* YGa₂/ZnTe(110) interface: ML-r2SCAN interfacial energy σ 0.2 J m-2
* NiGe/AlAs(001) interface: ML-r2SCAN interfacial energy σ 1.2 J m-2
* NbB₂/AlN(101̄0) interface: ML-r2SCAN interfacial energy σ 2.4 J m-2
* RhTe/Si(100) interface: ML-r2SCAN interfacial energy σ -0.3 J m-2
* MoSi₂/O-terminated diamond(100) interface: ML-r2SCAN interfacial energy σ -1.5 J m-2
* ZrOs₂/InAlP₂(001) interface: ML-r2SCAN interfacial energy σ 0.2 J m-2
* TiS/ZnO(0001) interface: ML-r2SCAN interfacial energy σ -2.5 J m-2
* Ni3Sn4 on H-terminated diamond(110): ML-r2SCAN interfacial energy σ -0.1 J m-2
* ScSi on ZnSe(110): ML-r2SCAN interfacial energy σ -0.9 J m-2
* Y₃Si₅/3C-SiC(100) interface: ML-r2SCAN interfacial energy σ 1.9 J m-2
* RhO₂/4H-SiC(0001) interface: ML-r2SCAN interfacial energy σ -4.7 J m-2
* YCu₅/InAlP₂(001) interface: ML-r2SCAN interfacial energy σ -0.1 J m-2
* Zr₃Ir/Ga₂AsSb(001) interface: ML-r2SCAN interfacial energy σ -0.4 J m-2
* BaGe on InAs(001): ML-r2SCAN interfacial energy σ -0.6 J m-2
* Sc5Si3 on AlGaAs2(110): ML-r2SCAN interfacial energy σ -0.3 J m-2
* Hf/CdTe(110) interface: ML-r2SCAN interfacial energy σ 0.3 J m-2